| compound | symmetry | functional | frequency of the strongest IR mode [cm^-1] |
|---|---|---|---|
| tetragonal MgRh2O4 | I4_1/amd, tetragonal | ML-r2SCAN+U and HSE06 | 534 |
| monoclinic Ru(NaO)2(PO4)2 | P2_1/c, monoclinic | ML-r2SCAN+U and HSE06 | 1025 |
| monoclinic SrWF5 | C2/c, monoclinic | ML-r2SCAN+U and HSE06 | 493 |
| orthorhombic PuMg2Ti4Mn3O18 | C222_1, orthorhombic | ML-r2SCAN+U and HSE06 | 407 |
| Ba2MnPbO6 | R-3m | ML-r2SCAN+U and HSE06 | 466 |
| monoclinic Ba2FeTaO6 (barium iron tantalate) | P2_1/c, monoclinic | ML-r2SCAN+U and HSE06 | 211 |
| orthorhombic CaScInS4 | Imma, orthorhombic | ML-r2SCAN | 233 |
| trigonal GaSiS3 | P-31m, trigonal | ML-r2SCAN+rVV10 and r2SCAN | 480 |
| monoclinic MgV2O2F8 | C2/m, monoclinic | ML-r2SCAN+rVV10 and r2SCAN | 763 |
| KIrO4 | I41/a | ML-PBEsol+U | 813 |
| orthorhombic Ca3CrGa2MoO10 | Cmmm, orthorhombic | ML-PBEsol+U | 425 |
| orthorhombic CaCd2CoAs4 | Pbam, orthorhombic | ML-r2SCAN | 208 |
| monoclinic EuAl2I8 | P2/c, monoclinic | ML-r2SCAN+rVV10 and HSE06 | 336 |
| orthorhombic BaAg2HfTe4 | I222, orthorhombic | ML-r2SCAN+rVV10 and r2SCAN | 173 |
| CaSO4 | Cm | ML-r2SCAN | 1094 |
| trigonal Zn(OH)2 (zinc(II) hydroxide) | P-3m1, trigonal | ML-r2SCAN+U+rVV10 and HSE06 | 612 |
| monoclinic K3BAs2 | C2/c, monoclinic | ML-r2SCAN+rVV10 and r2SCAN | 1081 |
| orthorhombic CsKBiRuO5 | Pbcm, orthorhombic | ML-r2SCAN | 476 |
| rhombohedral CaCdFe4O8 | R3m, rhombohedral | ML-r2SCAN+U and HSE06 | 327 |
| monoclinic KNaNi2Ti4O10F2 | C2/m, monoclinic | ML-r2SCAN | 386 |
| rhombohedral OsNiF6 | R-3, rhombohedral | ML-r2SCAN+U and HSE06 | 543 |
| triclinic MgAl2TeSe3 | P1, triclinic | ML-r2SCAN+rVV10 and r2SCAN | 325 |
| triclinic BaLi2GeTeS3 | P1, triclinic | ML-r2SCAN+rVV10 and r2SCAN | 366 |
| orthorhombic LiInSi2P3 | Pmna, orthorhombic | ML-r2SCAN | 421 |